Estimated by a model fitted to DFT

Hf3Te2(001) deposited on V2GaC(0001) was studied in surrogate r2SCAN+rVV10, where its ideal work of separation equals 2.08 J/m².
Within surrogate r2SCAN+rVV10, I4/mmm VNi3(112) on Fm-3m Co(100) is found to have an ideal work of separation of 4.84 J/m².
AgLaOS(001) deposited on PbBi2S4(001) was studied in surrogate r2SCAN+rVV10, where its ideal work of separation equals 1.02 J/m².
the Ru(0001)–Bi2O3(010) interface was studied in surrogate r2SCAN+rVV10 (remark: this method failed a lab check: a work of adhesion's change between two substrates), where its ideal work of separation equals 1.17 J/m².
Pnma NiSi(011) on Pnma IrGe(001) was studied in surrogate r2SCAN+rVV10, where its ideal work of separation equals 2.82 J/m².
BaPd(010) deposited on Pm(0001) was studied in surrogate r2SCAN+rVV10, where its ideal work of separation equals 1.3 J/m².
Within surrogate r2SCAN+rVV10, the Pb(111)–Al-terminated V2AlC(0001) interface (remark: this method has passed no lab check, and failed one on pairs that react) is found to have an ideal work of separation of 1.39 J/m².
P4/mmm MnGa(001) on Pm-3m VRh3(110) was studied in surrogate r2SCAN+rVV10, where its ideal work of separation equals 4.78 J/m².